Estimates for ideal, clean interfaces

ML-predicted r2SCAN+rVV10 gives cubic copper(110) on an orthorhombic dimolybdenum carbide (010) substrate a W$_{sep}$ of 3.55 J/m2.

ML-predicted r2SCAN+rVV10 predicts that rhombohedral AgScO$_{2}$(0001) on an orthorhombic chromium sulfide bromide (001) substrate has a W$_{sep}$ of 0.6 J/m2.

ML-predicted r2SCAN+rVV10 predicts that orthorhombic silicon disulfide (110) on an orthorhombic Sr$_{2}$Sn(001) substrate has a W$_{sep}$ of 0.46 J/m2.

ML-predicted r2SCAN+rVV10 gives orthorhombic palladium monosilicide (011) on an orthorhombic dicobalt silicide (100) substrate a W$_{sep}$ of 4.07 J/m2.

ML-predicted r2SCAN+rVV10 predicts that cubic lead selenide (111) on a hexagonal lanthanum fluoride selenide (0001) substrate has a W$_{sep}$ of 1.34 J/m2.

ML-predicted r2SCAN+rVV10 predicts that tetragonal tin(110) on a cubic lithium hydride (100) substrate (remark: this method failed a lab check: work of separation) has a W$_{sep}$ of 0.36 J/m2.

ML-predicted r2SCAN+rVV10 gives Tl(0001) on Ga-ended Ti2GaC(0001) (211 MAX structure) (remark: this method has passed no lab check, and failed one on pairs that react) a W$_{sep}$ of 1.15 J/m2.

ML-predicted r2SCAN+rVV10 predicts that orthorhombic germanium monosulfide (001) on a tetragonal hafnium oxide (001) substrate has a W$_{sep}$ of 0.41 J/m2.

ML-predicted r2SCAN+rVV10 gives cubic TbHg(110) on a tetragonal iridium oxide (110) substrate a W$_{sep}$ of 4.18 J/m2.

ML-predicted r2SCAN+rVV10 gives cubic zinc telluride (110) on a cubic lithium iodide (110) substrate a W$_{sep}$ of 0.53 J/m2.

ML-predicted r2SCAN+rVV10 gives tetragonal CoPt(100) on an orthorhombic lanthanum gallate (001) substrate (remark: this method failed a lab check: work of separation) a W$_{sep}$ of 2.04 J/m2.

ML-predicted r2SCAN+rVV10 predicts that hexagonal nickel arsenide (10$\bar{1}$1) on a trigonal zirconium ditelluride (0001) substrate has a W$_{sep}$ of 0.91 J/m2.

ML-predicted r2SCAN+rVV10 gives a silver(111)/B-terminated rhenium diboride-type rhenium diboride (0001) stack (remark: this method has passed no lab check, and failed one on pairs that react) a W$_{sep}$ of 1.72 J/m2.

ML-predicted r2SCAN+rVV10 gives cubic HfW$_{2}$(110) on a cubic gallium phosphide (110) substrate (remark: this method failed a lab check: work of separation) a W$_{sep}$ of 3.66 J/m2.

ML-predicted r2SCAN+rVV10 predicts that orthorhombic copper germanide (001) on a hexagonal yttrium disilicide (10$\bar{1}$1) substrate has a W$_{sep}$ of 2.06 J/m2.

ML-predicted r2SCAN+rVV10 predicts that cubic potassium sulfide (111) on a cubic potassium oxide (111) substrate has a W$_{sep}$ of 0.3 J/m2.

ML-predicted r2SCAN+rVV10 gives orthorhombic SRO(100) on a cubic Co$_{2}$FeSi(110) substrate a W$_{sep}$ of 3.45 J/m2.

ML-predicted r2SCAN+rVV10 predicts that F-43m GaSb(110) on R-3m Ca2PI(10-14) has a W$_{sep}$ of 0.52 J/m2.

ML-predicted r2SCAN+rVV10 predicts that cubic zinc selenide (110) on an orthorhombic calcium titanate (100) substrate has a W$_{sep}$ of 1.04 J/m2.

ML-predicted r2SCAN+rVV10 predicts that hexagonal Ta$_{5}$N$_{6}$(10$\bar{1}$0) on a cubic copper(100) substrate has a W$_{sep}$ of 3.62 J/m2.

ML-predicted r2SCAN+rVV10 gives Pt(111) on YSi(111) (CrB structure) (remark: this method has passed no lab check, and failed one on pairs that react) a W$_{sep}$ of 3.97 J/m2.

ML-predicted r2SCAN+rVV10 predicts that hexagonal Ti$_{2}$AlC(0001) on a tetragonal tin(100) substrate has a W$_{sep}$ of 3.28 J/m2.

ML-predicted r2SCAN+rVV10 gives tetragonal yttrium disilicide (103) on a tetragonal calcium hydride chloride (001) substrate (remark: this method failed a lab check: work of separation) a W$_{sep}$ of 0.26 J/m2.

ML-predicted r2SCAN+rVV10 predicts that Im-3m Li(111) on Fm-3m LaS(100) has a W$_{sep}$ of 0.83 J/m2.